Machine-learned estimates follow: all values approximate what the named method would give, and none is a calculation or measurement. Some random noise has been added.

The ML-predicted r2SCAN value of the bulk-to-interface transfer energy (dopant energy at the best interface site minus that in the semiconductor) for an interstitial Na atom sitting between the amorphous Zr0.8Sc0.2O1.9 film and the Ge(001) surface (remark: an idealized interface; a learned potential made the glass) is -2.91 eV.
Q: What is the ML-predicted r2SCAN segregation energy (best interface site versus semiconductor bulk, negative values favour pile-up) for the La/Ge(001) interface with the Cr_i defect (remark: an idealized interface)? A: -2.23 eV.
Question: For an interface holding 7.7 atoms of S per square nanometre between CuPd(110) and PtCoO2(01-12) (delafossite structure) (remark: not checked against measurements), what is the relaxed film-substrate work of separation in ML-predicted r2SCAN? Answer: 1.0 J/m2.
The table lists the ML-predicted HSE06 neutral-state binding energy for Se on a host lattice site and Cd on a host lattice site on neighbouring sites in Si (Fd-3m) as about 2.57 eV.
With exchange and correlation described by ML-predicted r2SCAN, the interface segregation energy (referenced to the dopant inside the semiconductor, negative if the best interface site attracts it) for the TaCr2/Si(111) interface with Al substituting for Si (remark: an idealized interface) is -2.0 eV.
If ML-predicted HSE06 is used for Cr occupying one Ge site directly beside Br at a site normally held by O in rutile GeO2, the resulting neutral-pair binding energy is about 3.4 eV.
The association energy (energy released on pairing, with all species neutral) obtained with ML-predicted HSE06 for the nearest-neighbour configuration of the As_O substitutional defect and substitutional F on the O site in monoclinic ZrO2 is 2.5 eV.
The ML-predicted HSE06 functional places the defect-pair binding energy for the Se-on-O substitution in the first coordination shell of Ti substituting for Hf in HfZrO4 (Pc) (remark: all defects neutral) at 0.9 eV.
In the ML-predicted HSE06 description of the Cl_As substitutional defect next to the Mn interstitial in InGaAs2 (P-4m2) (remark: all defects neutral), the defect-defect binding energy is 0.9 eV.
According to ML-predicted HSE06, the trapping energy (energy released when the neutral cluster binds one more neutral interstitial) for Si containing Ni at an interstitial site attached to the Se3V complex equals about 1.4 eV.
In ML-predicted HSE06, the incremental binding energy (separate cluster and interstitial minus the combined complex, all neutral) associated with N at an interstitial site held at the vacancy-centred SnV cluster in Ge is 2.8 eV.
Modelling an interstitial Co atom adjacent to substitutional Sr in Ge (Fd-3m) with ML-predicted HSE06, one finds that the neutral complex binding energy is about 1.8 eV.
Based on ML-predicted HSE06, the pair binding energy (energy of the isolated neutral defects minus that of the neutral pair) for SiGe, ordered as zinc blende (the real alloy is random) containing a single Au interstitial and In occupying one Ge site as nearest neighbours is estimated at 1.0 eV.
The ML-predicted r2SCAN prediction for the minimum segregation energy (interface minus semiconductor interior, at the most favourable site) of one In atom in place of a host Ge atom at the interface that Ge(001) forms with amorphous Lu2O3 (remark: an idealized interface; a learned potential made the glass) is about -0.57 eV.
For the nearest-neighbour pair of interstitial Au and a single Ni atom replacing Ge in SiGe, ordered as zinc blende (the real alloy is random) (remark: all defects neutral), ML-predicted HSE06 gives the binding energy as 2.06 eV.
Question: For the V3Ge (relaxed from COD 1538974)/SiGe(110) heterointerface hosting Pd at an interstitial site (remark: an idealized interface), what is the segregation energy (negative when the best interface site is more stable than a site inside the semiconductor) in ML-predicted r2SCAN? Answer: -1.50 eV.
